{"formula": "Sr2ScTaO6", "sg": "P21/c", "xc": "ML-HSE06", "static relative permittivity": 31.8}
{"formula": "hexagonal K2Ca2MoAs4O16", "sg": "#186", "xc": "ML-r2SCAN", "static relative permittivity": 8.9}
{"formula": "monoclinic K2Ba2Ca3Sb3P", "sg": "#15", "xc": "ML-r²SCAN and r²SCAN+rVV10", "static relative permittivity": 14.6}
{"formula": "rhombohedral K4Sn2Si3O12", "sg": "#167", "xc": "ML-r2SCAN", "static relative permittivity": 8.2}
{"formula": "orthorhombic CaDy2O4", "sg": "#58", "xc": "ML-r²SCAN0", "static relative permittivity": 18.9}
{"formula": "orthorhombic CeHf6O14", "sg": "#25", "xc": "ML-r²SCANh", "static relative permittivity": 35.7}
{"formula": "tetragonal RbBa4GeP9", "sg": "#137", "xc": "ML-r²SCAN and r²SCAN+rVV10", "static relative permittivity": 13.6}
{"formula": "stannite-type Cu2ZnSiSe4", "xc": "ML-r²SCAN and r²SCAN+rVV10", "static relative permittivity": 10.5}
{"formula": "orthorhombic CaGdTiNbO7", "sg": "#74", "xc": "ML-HSE06", "static relative permittivity": 120}
{"formula": "tetragonal VO(AsO4)", "sg": "#129", "xc": "ML-r²SCANh", "static relative permittivity": 10.2}
{"formula": "rhombohedral Sr2ZnRhO6", "sg": "#148", "xc": "ML-HSE06", "static relative permittivity": 29.6}
{"formula": "NaBa4NiO4(CO3)2", "sg": "I-42m", "xc": "ML-r2SCAN", "static relative permittivity": 14.0}
{"formula": "orthorhombic Sr2ZnCoO4", "sg": "#38", "xc": "ML-r²SCAN+U+rVV10 and HSE06", "static relative permittivity": 12.7}
{"formula": "triclinic BONH2", "sg": "#1", "xc": "ML-r2SCAN", "static relative permittivity": 5.02}
{"formula": "orthorhombic MgGa2ZrN4", "sg": "#31", "xc": "ML-r2SCAN", "static relative permittivity": 11.3}
{"formula": "tetragonal BeFeSiO4", "sg": "#89", "xc": "ML-r²SCAN+U and HSE06", "static relative permittivity": 8.7}
{"formula": "Ba2Sr2Ac2Cr4O19", "sg": "P1", "xc": "ML-r2SCAN", "static relative permittivity": 12.4}
{"formula": "orthorhombic FeF3", "sg": "#33", "xc": "ML-r²SCAN+U+rVV10 and HSE06", "static relative permittivity": 7.7}
{"formula": "tetragonal ordered Mg0.25Zn0.75O", "sg": "#139", "xc": "ML-PBE0", "static relative permittivity": 17.3}
{"formula": "orthorhombic Sc2V2O5", "sg": "#55", "xc": "ML-r²SCAN+U and HSE06", "static relative permittivity": 12.9}
{"formula": "triclinic SrClF5", "sg": "#2", "xc": "ML-PBE0", "static relative permittivity": 6.42}
{"formula": "orthorhombic ordered Sn0.25Ge0.25Si0.5", "sg": "#33", "xc": "ML-r2SCAN", "static relative permittivity": 14.9}
{"formula": "orthorhombic InRhGeS4", "sg": "#74", "xc": "ML-r2SCAN", "static relative permittivity": 20.0}
{"formula": "trigonal MgCoMnF6", "sg": "#163", "xc": "ML-r²SCAN+U and HSE06", "static relative permittivity": 6.39}